# Machine-learning estimates for possibly hypothetical materials (not first-principles results)

[ML-r2SCAN+rVV10 with HSE06 band edges] Sc(0001)–ML HfSe2 interface (remark: this method failed a lab check): n-type SBH = 0.16 eV